Q: What does ML-r²SCAN give for Ge and Zr on each other's sites in Zr3GeO8 in P-43m (charge: 0)?
A: The formation energy of a pair of neighbouring anti-site defects is 2.2 eV.

Task: estimate the ML-r²SCAN result for the Zr_Pd + Pd_Zr antisite pair in SrZr3PoPd in P4/mmm (charge: 0).
Answer: formation energy of a pair of neighbouring anti-site defects 1.6 eV

Q: What does ML-r2SCAN+rVV10 give for Ba and Cd on each other's sites in BaCa8La3Cd4Sb16 in I-4m2 (charge: 0)?
A: The formation energy of a pair of neighbouring anti-site defects is 2.2 eV.

Task: estimate the ML-r2SCAN+rVV10 result for the Sn_Se + Se_Sn antisite pair in SnSe2 in I4/mcm (charge: 0).
Answer: formation energy of a pair of neighbouring anti-site defects 2.0 eV

Task: estimate the ML-r2SCAN+rVV10 result for the In_Cd + Cd_In antisite pair in CdIn2Se4 in I-42m (charge: 0).
Answer: formation energy of a pair of neighbouring anti-site defects 0.3 eV

Task: estimate the ML-r²SCAN result for the Ge_Ru + Ru_Ge antisite pair in Fe4Ru7Ge6 in Im-3m (charge: 0).
Answer: formation energy of a pair of neighbouring anti-site defects 1.2 eV

Q: What does ML-r²SCAN give for the Ta_Ti + Ti_Ta antisite pair in TiTa3Mo4 in Pm-3m (charge: 0)?
A: The formation energy of a pair of neighbouring anti-site defects is -0.1 eV.

Task: estimate the ML-r²SCAN result for Cu and Ge on each other's sites in CuGeMoO6 in Pm (charge: 0).
Answer: formation energy of a pair of neighbouring anti-site defects 0.7 eV

Task: estimate the ML-r2SCAN+rVV10 result for the Al_Ge + Ge_Al antisite pair in AlGe in P63/mmc (charge: 0).
Answer: formation energy of a pair of neighbouring anti-site defects 1.0 eV

Task: estimate the ML-r2SCAN+rVV10 result for the Cu_Ba + Ba_Cu antisite pair in BaSrCu4Te4 in P21/m (charge: 0).
Answer: formation energy of a pair of neighbouring anti-site defects 2.8 eV

Q: What does ML-r²SCAN give for the C_H + H_C antisite pair in CoH27C19N16 in P1 (charge: 0)?
A: The formation energy of a pair of neighbouring anti-site defects is 0.3 eV.

Q: What does ML-r²SCAN give for the Ti_Be + Be_Ti antisite pair in Ti2BeSi2 in C2/m (charge: 0)?
A: The formation energy of a pair of neighbouring anti-site defects is 2.8 eV.